Estimates, from a fitted model

For each compound: ML-estimated bulk modulus [GPa]; ML-estimated enthalpy of formation [eV/atom]
Li3GaO4 80 -2.0
calcium selenide CaSe3 36.0 -1.1
cesium europium iron germanide CsEuFe4Ge4 56 -0.29
Cs3YGa2Co3Pt20 149 -0.35
xenon(II) chloride (XeCl2) 7.7 -0.16
CdN2 67 0.29
Mn2.43Fe0.47Ca0.12Al1.98Ge2.96Si0.04O12 173 -2.4
ordered Ca1.75Sr0.25O3 99 -2.7